Estimated by a model fitted to DFT

ML-HSE06 gives a Si_Al substitution beside aluminum at a nitrogen site in wurtzite AlN (remark: shallow levels aren't counted) a transition level above valence band (+2/+1) of 2.31 eV. ML-estimated HSE06 predicts that Re on Al's site next to interstitial Al in alpha-Al2O3 (space group R-3c) (remark: shallow levels aren't counted) has a transition level above valence band (+2/+1) of 5.2 eV. estimated r2SCAN predicts that the P_Ta-V_Ta pair in TaN (space group P-6m2) (WC-type) has a kinetic barrier to long-range diffusion of 3.33 eV. ML-HSE06 predicts that the C_Ga-Mg_Ga pair in β-Ga2O3 has a reaction energy gain for C_Ga(+1) + Mg_Ga(-1) → C_Ga–Mg_Ga(0) of 0.7 eV. estimated r2SCAN gives diffusing P interstitials, q = -1 in WSe2 (space group P63/mmc) (bulk 2H) a diffusion barrier of 1.16 eV. surrogate HSE06 predicts that the Fe_Zn-Fe_i pair in zinc-blende ZnS (remark: shallow levels aren't counted) has a thermodynamic charge transition level (+1/0) from the valence band of 2.19 eV. estimated HSE06 predicts that Cl in place of one C atom next to a C vacancy in C (space group Fd-3m) has a binding energy (positive if they attract) (Cl_C(0) + v_C(-1) → Cl_C–v_C(-1)) of 8.79 eV. ML-predicted HSE06 predicts that tungsten replacing a hafnium atom beside scandium at a hafnium site in HfZrO4 (space group Pc) (an ordered alloy) (remark: shallow levels aren't counted) has a transition level above valence band (-4/-5) of 5.44 eV. ML-predicted HSE06 predicts that a complex of In at a site normally held by Sr and one Ga atom in place of a host Ti atom at nearest-neighbour separation in antiferrodistortive SrTiO3 has an association energy for Ga_Ti(+1) + In_Sr(+1) → Ga_Ti–In_Sr(+2) of 0.12 eV. surrogate r2SCAN gives W on interstitial sites [+6] in ZrO2 (tetragonal) a diffusion barrier of 3.12 eV. ML-HSE06 predicts that the C_S-Li_W pair in 2H-WS2 (space group P63/mmc) has a complex binding energy with E_F at the valence band's top of 1.55 eV. ML-HSE06 gives the Hf_Ca-N_F pair in CaF2 (space group Fm-3m) (remark: shallow levels aren't counted) a transition level for +1/0 relative to the VBM of 3.89 eV. ML-HSE06 predicts that the V_O-Cl_i complex in anatase (TiO2) has a binding energy (positive if they attract) (v_O(+2) + Cl_i(0) → v_O–Cl_i(+2)) of 0.49 eV. ML-estimated HSE06 predicts that a single Na atom replacing Hf and interstitial Ni side by side in HfO2 (space group Pca21) has a binding energy (positive if they attract) (Fermi level at the host's own trapped hole's level) of 0.7 eV. ML-predicted HSE06 gives substitutional sodium on the gallium sublattice beside a calcium atom occupying a gallium site in zinc-blende GaP (space group F-43m) (remark: shallow levels aren't counted) a (-1/-2) level measured from the valence band maximum of 0.62 eV. ML-predicted r2SCAN predicts that interstitially diffusing He in fcc Au has a migration barrier of 0.16 eV.